CaCd2As2(0001) [P-3m1] covered by Cs2SnCl6(110) [Fm-3m] was studied in ML-r2SCAN+rVV10 with HSE06 band edges, where its band offset VBM(Cs2SnCl6) − VBM(CaCd2As2) equals -3.68 eV.

a Ta3Pb electrode on ZrO2 was studied in ML-DFT-r2SCAN (remark: a learned potential made the glass), where its work of separation W_sep without relaxation equals 1.05 J/m^2.

Within ML-DFT-r2SCAN, HfGa2TaN4 (P-6m2) is found to have a bulk elastic modulus of 215 GPa.

Within ML-r2SCAN+rVV10, the (0001) surface of K4ZnSb2 (R-3m) is found to have an E_vac − E_VBM of 2.84 eV.

Within ML-r2SCAN with HSE06's shift, amorphous Ti44La43Cu8Si5 oxide (remark: a learned potential made the glass; this method failed a lab check) is found to have a predicted Eg (Tauc) of 4.28 eV.

Within ML-r2SCAN+rVV10 with HSE06 band edges, Fm-3m ThGe(100) on Fm-3m CaF2(110), fit 2 (remark: this method failed a lab check) is found to have an electron Schottky barrier of 2.39 eV.

the interface of Si0.21875Ge0.78125 with Si0.3125Ge0.625Sn0.0625, coherently strained to (001)-oriented Si was studied in ML-HSE06 + SOC (remark: this method failed a lab check), where its band offset VBM(Si0.21875Ge0.78125) − VBM(Si0.3125Ge0.625Sn0.0625) equals -0.06 eV.

trigonal Al4Hg3Te10Au2 (P-31m, trigonal) (temperature: 300) was studied in ML-r2SCAN+rVV10, where its directionally averaged lattice thermal conductivity κl at room temperature for a monoisotopic composition (Peierls–Boltzmann equation, r2SCAN) equals 0.42 W/(m·K).

Within ML-r2SCAN with HSE06's shift, amorphous SnO2–In2O3–Al2O3–ZnO (64.6 mol% SnO2, 13 mol% In2O3, 11.2 mol% Al2O3, 11.2 mol% ZnO) (remark: a learned potential made the glass; this method failed a lab check) is found to have a predicted Eg (Tauc) of 2.47 eV.

Within ML-DFT-r2SCAN, orthorhombic Zr2SiN4 (P212121, orthorhombic) is found to have an optical dielectric constant calculated with r2SCAN of 8.2.

Within ML-r2SCAN+rVV10, the VTe2/1L-SnS2 junction is found to have an ideal work of separation (unrelaxed) of 0.26 J/m^2.

Within ML-DFT-HSE06, W substituting for Hf (W_Hf) in monoclinic hafnium titanate (P2/c, monoclinic) (remark: further charges may be stable) is found to have an acceptor ionization energy (0/-1) of 4.08 eV.

Within ML-DFT-PBEsol, ErAl2V2Fe2Pt (C2/m) is found to have an E_form of -0.50 eV atom⁻¹.

MnRh4In3 (Im-3m) was studied in ML-DFT-r2SCAN, where its E_form equals -0.54 eV atom⁻¹.

Within ML-r2SCAN+D4, tetragonal SrNdGaO4 (I4/mmm, tetragonal) (remark: without LO-TO splitting) is found to have an ω_max(Γ) of 703 cm⁻¹.

rhombohedral Li15Si2P (R-3, rhombohedral) was studied in ML-DFT-r2SCAN, where its ωp equals 2.76 eV.

rhombohedral Mn3Ge10Te10S3 (R3, rhombohedral) (temperature: 300) was studied in ML-r2SCAN+rVV10, where its directionally averaged lattice thermal conductivity κl at room temperature for a monoisotopic composition (Peierls–Boltzmann equation, r2SCAN) equals 1.61 W/(m·K).

Within ML-r2SCAN and r2SCAN+rVV10, Ni2As4O11 (P-1) is found to have a static dielectric constant κ of 9.3.

The (211) facet of tetragonal Be12Al3V2Ag (I4/mmm, tetragonal) was studied in ML-DFT-r2SCAN, where its surface energy σ equals 2.00 J/m^2.

Within ML-DFT-r2SCAN, trigonal Re16CuB24 (P-3m1, trigonal) is found to have an average linear thermal expansion coefficient at room temperature of 4.8 ×10⁻⁶ K⁻¹.

Within ML-DFT-r2SCAN, Ti3Cu4/CdSe(000-1) is found to have an interface energy per unit area of -0.53 J/m^2.

orthorhombic Al2IrSi (Amm2, orthorhombic) was studied in ML-DFT-r2SCAN, where its predicted E_gap equals 0.00 eV.

Mn4SiTe2 (I4/mmm) was studied in ML-r2SCAN+rVV10, where its predicted E_gap equals 0.66 eV.

triclinic Dy14CrO24 (P1, triclinic) was studied in ML-DFT-r2SCAN, where its E_form equals -3.68 eV atom⁻¹.